Estimated by a model fitted to DFT

IrO₂(110)/TbNiSb(110) junction by ML-predicted r2SCAN+rVV10 (remark: this method failed a lab check: work of separation) -> work of separation 3.14 J/m²
hexagonal YSi₂(101̄0)/AlInP₂(100) [zincblende (110)] junction by ML-predicted r2SCAN+rVV10 (remark: this method failed a lab check: work of separation) -> work of separation 0.95 J/m²